Surrogate-model predictions

A-type lanthanum(III) oxide, C_La–K_i
functional: ML-HSE06 hybrid DFT
remark: shallow levels aren't counted
(−2/−3) thermodynamic transition level below the conduction band edge: 1.2 eV